ML estimates for possibly hypothetical materials (not calculations).

With ML-r²SCAN, we obtain for the (30-2) facet of CdSiAs2 in P2_1, monoclinic a surface energy of 0.6 J/m².